Machine-learning estimates, not calculations

Formula, Symmetry, Case, Theory, Remark, Result
wurtzite GaN, P63mc, Ba on Ga's site next to C on N's site, surrogate HSE06, shallow levels aren't counted, acceptor level (0/-1) above Ev 1.36 eV
tetragonal ZrO2, P42/nmc, "interstitial Lu (Lu_i) diffusion, tetragonal, charge state +3", ML-r²SCAN, -, migration barrier 2.47 eV
polar orthorhombic HfO2, Pca21, As–Zr defect pair (As_O–Zr_Hf), ML-HSE06, shallow levels aren't counted, transition level (+5/+3) above Ev 1.67 eV
4H-SiC, P63mc, Bi on Si's site next to F on Si's site, ML-HSE06, -, Eb for Bi_Si^{+1} + F_Si^{+1} -> (Bi_Si-F_Si)^{+2} (energy released on pairing) 0.65 eV